A fitted model's guesses for real and hypothetical materials (not calculations)

Bi2SiO5 in Pnnm, silicon self-interstitial
functional: ML-r2SCAN with HSE06 band edges
remark: further charges may be stable
(1-/0) thermodynamic transition level above the valence band edge: 3.24 eV

Y2Mo2O9 in P-1
functional: ML-r2SCAN+rVV10
bulk modulus B0: 98 GPa

BaZn(SeO4)2 in P-3
functional: ML-r²SCAN
mh*: 3.4 m₀

CoIr3/a-HfO2 stack
functional: ML-r²SCAN
remark: a learned potential made the glass; this method failed a lab check
effective work function: 4.71 eV